Formula & Space group & Case & Method & Remark & Donor level (0/1+) above E$_v$ [eV] \\
\hline
Li$_4$SrP$_2$ & No. 166 & C$_\text{P}$ & ML-HSE & further charges may be stable & 0.3 \\
CsKSiSeS2 & C2/m & P on Si's site & ML-HSE & further charges may be stable & 1.9 \\
sodalite-type Mg$_4$P$_6$N$_{12}$S & - & Br$_\text{S}$ & ML-r²SCAN with HSE06 band edges & further charges may be stable & 4.3 \\
MoO$_3$ & No. 4 & N$_\text{O}$ & ML-r²SCAN with HSE06 band edges & further charges may be stable & 1.4 \\
SrLaAgSe2S & Cmcm & Zr on La's site & ML-r²SCAN+rVV10 with HSE06 band edges & further charges may be stable & 1.8 \\
NaCoPO4 & P21/c & interstitial O & ML-HSE & further charges may be stable & 0.7 \\
Y3CuGeS7 & P63 & Zr on Y's site & ML-r²SCAN with HSE06 band edges & further charges may be stable & 2.1 \\
Zn$_4$MnSe$_5$ & No. 8 & Zn$_\text{i}$ & ML-HSE & further charges may be stable & 1.9 \\
cubic Mg$_2$Si & - & H$_\text{i}$ & ML-HSE & further charges may be stable & 0.5 \\
K2DyNbS2O12 & #14 & Fe at the Dy position & ML-r²SCAN with HSE06 band edges & further charges may be stable; 4f levels left out & 1.0 \\
CaSn2F6 & P-1 & La on Ca's site & ML-r²SCAN+rVV10 with HSE06 band edges & further charges may be stable & 3.3 \\
bismuth aluminum selenide (BiAl2Se4) & P4/nnc, tetragonal & Se-on-Bi antisite defect & ML-r²SCAN with HSE06 band edges & further charges may be stable & 0.9 \\
Sm$_3$OsO$_7$ & No. 63 & Al$_\text{Os}$ & ML-r²SCAN with HSE06 band edges & further charges may be stable; 4f levels left out & 0.5 \\
Ba3Sc2NpO9 & P-3m1 & Np on Sc's site & ML-HSE & further charges may be stable & 2.5 \\
La$_2$Sc$_2$Ti$_2$SO$_{13}$ & No. 73 & Sc$_\text{i}$ & ML-r²SCAN with HSE06 band edges & further charges may be stable & 3.8 \\
double perovskite Ba$_2$InSbO$_6$ & - & F$_\text{O}$ & ML-DD-RSH-CAM & further charges may be stable & 3.8 \\